# ML estimates for real and hypothetical materials (not first-principles results)

orthorhombic K2Tl4Zn6Pb3S12 [Pna21] was studied in ML-r²SCAN, where its electron effective mass m* equals 0.52 m_e.

the orthorhombic Ba2PtSi(001) surface [Cmcm] was studied in an ML model of the study of adsorption in HSE06+D4 (starting from r2SCAN's structures), where its energy of adsorption of carbon from D4-corrected HSE06 equals 2.91 eV.

monoclinic BiV3O6 [P21/c] was studied in ML-r2SCAN+U, where its compression modulus equals 163 GPa.

Within ML-r²SCAN, monoclinic Sr6AlIr2O12 [Cm] is found to have an estimated energy band gap of 0.00 eV.

Within ML-r²SCAN, the Hf2Cu/6H-SiC(0001) contact is found to have an interfacial energy of 0.99 J m⁻².

Within an ML model of a dielectric-dependent hybrid with spin–orbit coupling, LaSc0.75In0.25O3/Sr0.5Ca0.5ZrO3 on KTa0.5Sb0.5O3(001) (remark: this method failed a lab check) is found to have a valence-band edge of LaSc0.75In0.25O3 above that of Sr0.5Ca0.5ZrO3 of 0.60 eV.

Within ML-r2SCAN with HSE06 band edges, Mg on Y's site in Y4Si2O7S3 [I41/amd] (remark: further charges may be stable) is found to have an E(-1/0) - E_VBM of 0.87 eV.

Within ML-HSE06 with spin–orbit coupling, the GaAs/Al0.875Ga0.125As0.5625P0.4375 heterojunction grown on GaAs0.875Sb0.125(001) (remark: this method failed a lab check) is found to have a conduction-band edge of Al0.875Ga0.125As0.5625P0.4375 above that of GaAs of 0.01 eV.

A neutral vacant Nd site (Va_Nd) in orthorhombic Nd3GaO6 [Cmc21] (neodymium chemical potential at its upper limit) was studied in ML-r²SCAN, where its formation energy equals 12.90 eV.

the cubic NiSbS(100) surface [P213] was studied in ML-r²SCAN, where its E_vac − E_F equals 4.75 eV.

the ErH2/Ge(001) contact was studied in ML-r²SCAN, where its interfacial energy equals 0.38 J m⁻².

KTePt4Au10 [R-3m] was studied in ML-r²SCAN, where its elastic shear modulus equals 24.3 GPa.

an amorphous SiO2/HfO2 stack with an oxide layer whose cations are 50% gallium and 50% thallium was studied in ML-r²SCAN (remark: a learned potential made the glass; this method failed a lab check; the HfO2 is largely crystalline), where its gate threshold voltage shift equals -0.747 V.

rhombohedral NbFeIr2 [R3m] was studied in ML-r²SCAN, where its elastic shear modulus equals 121 GPa.

TaAs(001) deposited on ZrS2(0001) was studied in ML-r2SCAN+rVV10 (remark: this method failed a lab check), where its separation work equals 2.38 J m⁻².

A vacant Te site (Va_Te) in hexagonal VTe2 [P63/mmc] was studied in ML-r2SCAN+rVV10 with HSE06 band edges (remark: further charges may be stable), where its E(-1/0) - E_VBM equals 0.47 eV.